Compound  Space group  Case  Method  Remark  Ionization potential (IP) [eV]
monoclinic PbVO4H  Pc  (010) surface, from the bulk band edges  ML-r2SCAN meta-GGA  -  6.62
triclinic CdAl2LuBO7  P-1  (111) surface, from the bulk band edges  ML-r2SCAN meta-GGA  -  6.77
monoclinic ZnNaKP2O7  P21/c  (100) surface, from the bulk band edges  ML-r2SCAN meta-GGA  -  6.34
tetragonal Zn4Tm8Ba5O21  I4/m  (231) surface, from the bulk band edges  ML-r2SCAN meta-GGA  4f levels left out  4.67
Pb2Ta2O7  C2  (010) surface, from the bulk band edges  ML-HSE06 hybrid DFT  -  6.42
monoclinic Cd3ZnV4O14  C2/m  (110) surface, from the bulk band edges  ML-HSE06 hybrid DFT  -  8.17
Yb2O2(CN2)  P-3m1  (0001) surface, from the bulk band edges  ML-r2SCAN meta-GGA  -  5.93
monoclinic VGdO4  P21/c  (11-2) surface, from the bulk band edges  ML-HSE06 hybrid DFT  -  8.70